Machine-learning estimates

Ni₂Au₇ (space group P-31m), (0001) surface by ML-r²SCAN => WF 5.0 eV
La₄Cr₇ (space group P-3m1), (01-12) surface by ML-r²SCAN => WF 3.0 eV